A fitted model's guesses for known or invented materials:

According to ML-r2SCAN with hybrid band edges, amorphous Si0.8Ti0.2O2 on SiGe3 (remark: a learned potential made the glass; this method failed a lab check) has an electron barrier of 2.4 eV.
At the ML-r2SCAN+rVV10 level, YAlTe3 in Ama2 shows an energy of formation of -1.1 eV/atom.
According to ML-DFT (r2SCAN), Ca3PdPt in Amm2 has a shear modulus of 21 GPa.
At the ML-DFT (r2SCAN) level, La4PdIn in F-43m shows a predicted band gap of 0.0 eV.